Estimated by a model fitted to DFT

| Formula | Method | Remark | W_sep [J/m2] |
|---|---|---|---|
| TiS₃(101̄) on top of InGaAs₂(100) [zincblende (110)] | ML-estimated r2SCAN+rVV10 | - | 0.3 |
| Co₂MnSi(110) on top of NbRh₃(110) | ML-estimated r2SCAN+rVV10 | - | 4.4 |
| Ta(110)/LiCl(110) (rock salt type) interface | ML-estimated r2SCAN+rVV10 | this method failed a lab check: a work of adhesion's change between two substrates | 0.7 |
| YVO₄(100) on top of ZnO(101̄0) | ML-estimated r2SCAN+rVV10 | - | 0.7 |
| NiSi₃P₄(101) on top of trigonal GeO₂(101̄0) | ML-estimated r2SCAN+rVV10 | - | 2.4 |
| Pm-3m TbHg(110) on P63/mmc Na3Sb(0001) | ML-estimated r2SCAN+rVV10 | this method failed a lab check: work of separation | 0.9 |
| MgAu(110) on top of PbF₂(110) | ML-estimated r2SCAN+rVV10 | this method failed a lab check: work of separation | 0.9 |
| R-3m RbHoSe2(10-14) on Pnma MgB4(101) | ML-estimated r2SCAN+rVV10 | - | 1.4 |
| IrF₃(0001) on top of SrAu₂O₄(110) | ML-estimated r2SCAN+rVV10 | - | 2.2 |
| TiSi₂(010) [Fddd] on top of Sb₂Te₂Se(0001) | ML-estimated r2SCAN+rVV10 | this method failed a lab check: work of separation | 0.7 |
| Cu(111)/Al₂O₃(100) (β-gallia structure) interface | ML-estimated r2SCAN+rVV10 | this method failed a lab check: a work of adhesion's change between two substrates | 0.5 |
| Pd₂Ge(112̄1) on top of PbSb₂O₆(101̄1) | ML-estimated r2SCAN+rVV10 | this method failed a lab check: work of separation | 1.4 |
| Hf₅Te₄(110) on top of NdSe(100) | ML-estimated r2SCAN+rVV10 | - | 0.9 |
| Ni(100) on top of Ba₄Sb₂O(001) | ML-estimated r2SCAN+rVV10 | this method failed a lab check: work of separation | 1.6 |
| CuAu(110) on top of β-W(111) | ML-estimated r2SCAN+rVV10 | - | 4.2 |
| TiO(201̄) on top of CuAlS₂(110) | ML-estimated r2SCAN+rVV10 | this method failed a lab check: work of separation | 1.3 |
| Ba₃MgNb₂O₉(112̄0) on top of InP(110) | ML-estimated r2SCAN+rVV10 | - | 0.9 |
| TaB₂(101̄1) on top of PtGe₂(010) | ML-estimated r2SCAN+rVV10 | - | 2 |
| YNi₂(100) on top of LaTe(100) | ML-estimated r2SCAN+rVV10 | - | 1.7 |
| V₂AlC(0001) on top of LaNi₂(100) | ML-estimated r2SCAN+rVV10 | - | 3.7 |
| PbTe(110) on top of SrTa₂O₆(001) | ML-estimated r2SCAN+rVV10 | - | 0.6 |
| Fm-3m K2PtCl6(111) on Fm-3m RbBr(100) | ML-estimated r2SCAN+rVV10 | - | 0.2 |
| Nb₄N₅(100) on top of Cu(111) | ML-estimated r2SCAN+rVV10 | - | 2.1 |
| Ba(110) on SiO2(0001) (quartz structure) | ML-estimated r2SCAN+rVV10 | this method failed a lab check: a work of adhesion's change between two substrates | 0.4 |
| Pmmn Ag3Sn(100) on P63/mmc Mg(10-10) | ML-estimated r2SCAN+rVV10 | - | 1.8 |
| cubic GeTe(111) on top of cubic HfO₂(111) | ML-estimated r2SCAN+rVV10 | - | 0.5 |
| MgCu₂(110) on top of Si₂CN₄(100) | ML-estimated r2SCAN+rVV10 | this method failed a lab check: work of separation | 1.6 |
| P₂O₅(100) on top of RbLuS₂(101̄4) | ML-estimated r2SCAN+rVV10 | - | 0.4 |
| CoPt(001) on top of ZnGeP₂(110) | ML-estimated r2SCAN+rVV10 | this method failed a lab check: work of separation | 3.4 |
| WSe₂(0001) on top of ThOS(001) | ML-estimated r2SCAN+rVV10 | - | 0.3 |
| Ti₃Al(202̄1) on top of Au(110) | ML-estimated r2SCAN+rVV10 | - | 3.8 |
| Fm-3m ScSb(100) on P4/n SrBr2(001) | ML-estimated r2SCAN+rVV10 | this method failed a lab check: work of separation | 0.4 |